Properties predicted by machine learning

ML-DFT-r2SCAN gives a dilute Si solute in Al (P63/mmc) a heat of solution with respect to the pure elemental solute of 0.67 eV.
ML-DFT-r2SCAN predicts that crystalline Ta3AlN4/a-ZrO2, with 2 O/nm² at the interface (remark: a learned potential made the glass) has an unrelaxed W_sep of 3.46 J m-2.
ML-r2SCAN+rVV10 predicts that amorphous Hf35C23H33N9 at 2.369 g/cm³ (remark: a learned potential made the glass) has an energy of formation from the elements of -0.80 eV per atom.
ML-DFT-r2SCAN gives the Ir2Si/AlSb(110) interface an interface energy E_int of 0.38 J m-2.
ML-DFT-r2SCAN gives Bi24CrNb15Zr15O15 (F-43m) a bulk modulus B_0 of 113 GPa.
ML-r2SCAN+rVV10 gives a (11-1)-oriented surface of Ag9Co2Mn4Br21 (Cm) a surface formation energy of 0.30 J m-2.
ML-DFT-r2SCAN gives PtCuTi (Pmmn) a bulk modulus B_0 of 189 GPa.
ML-r2SCAN+U gives CoGaV3Nb2O11 (C2/m) a hole effective mass of 10.4 m₀.
ML-r2SCAN with HSE06 band edges gives C on N's site in InGa3N4 (Cm) (remark: further charges may be stable) a (+/0) level relative to the valence band maximum of 0.29 eV.
ML-r2SCAN+rVV10 gives C2Ag2Cl2O2PbS2 (P212121) a m_e* of 3.5 m₀.
ML-DFT-r2SCAN gives La4Be2NbS3N5 (P-3m1) (temperature: 300) a lattice contribution to the thermal conductivity at 300 K (directional average, single isotope per element, r2SCAN + BTE) of 4.0 W/(m·K).
ML-r2SCAN with HSE06 band edges predicts that a P-for-S substitution in tetragonal chalcocite (Cu2S) (growth conditions most conducive to defect formation) (remark: further charges may be stable) has an energy of defect formation with the Fermi level at the gap centre of 0.71 eV.
ML-r2SCAN+rVV10 with HSE06 band edges gives a vanadium-for-Mg substitution in alpha-Mg3Sb2 (growth conditions most conducive to defect formation) (remark: further charges may be stable) an energy of defect formation with the Fermi level at the gap centre of 0.84 eV.
ML-DFT-r2SCAN predicts that SiGeSb2P2O14 (P21) has a m_e* of 0.55 m₀.
ML-r2SCAN+rVV10 predicts that C22H24Eu2O16 (P-1) has a bulk modulus B_0 of 24.3 GPa.
ML-r2SCAN+U predicts that PtTiO4 (Cmmm) has a bulk modulus B_0 of 245 GPa.
ML-DFT-r2SCAN predicts that ScBaO2 (R-3m) has a modulus of elasticity in shear of 67 GPa.
ML-DFT-r2SCAN predicts that WB6 (I41/amd) has a formation energy per atom of -0.01 eV per atom.
ML-DFT-HSE06 predicts that Ga4Tl5Se4S4 (Immm) has an estimated E_g of 0.94 eV.
an ML model of a learned potential predicts that a-Ta2O5-SiO2-Y2O3 (molar ratio 61.5:29.1:9.4) has a mass per unit volume of 5.88 g/cm^3.
an ML model of a learned potential gives a-SiO2-Ta2O5-La2O3 (molar ratio 83.7:8.7:7.6) a mass per unit volume of 3.47 g/cm^3.
ML-DFT-r2SCAN gives Co4ScLaB4 (C2/m) a direction-averaged coefficient of linear thermal expansion (CLTE) at 300 K of 7.5 ppm/°C.
ML-DFT-r2SCAN predicts that Re3WC2 (Pmn21) has a room-temperature resistivity of 21.4 μΩ·cm.
ML-DFT-r2SCAN gives Nb3ZrN2 (C2/m) a r2SCAN plasma frequency of 3.28 eV.